Surrogate-model predictions

ML-HSE run on AlN, pair made of an arsenic-on-nitrogen substitution and an arsenic-on-nitrogen substitution (remark: shallow levels aren't counted) finished: charge-state transition level (+2/+1) referenced to the VBM = 1.8 eV
ML-predicted HSE run on wurtzite GaN in P63mc, B on Ga's site next to interstitial Fe (remark: shallow levels aren't counted) finished: charge-state transition level (+2/+1) referenced to the VBM = 1.32 eV